CuPd(110) on ZrN(001) was studied in ML-r²SCAN+rVV10 (remark: this method failed a lab check), where its work of adhesion (at most twice the metal's surface energy) equals 3.0 J/m².

Ti$_{4}$Ru$_{5}$Ge (titanium ruthenium germanide) (P4/mmm, tetragonal) was studied in ML-r2SCAN meta-GGA, where its transverse sound speed equals 3.6 km/s.

TiGe (titanium germanide) (C2/m, monoclinic) was studied in ML-r2SCAN meta-GGA, where its lowest plasma frequency equals 2.3 eV.

Within ML-r2SCAN meta-GGA, intermetallic Ti$_{6}$Ga$_{9}$Pd$_{2}$Au$_{4}$ (F$\bar{4}$3m, cubic) is found to have a formation energy with spin-orbit coupling of -0.5 eV/atom.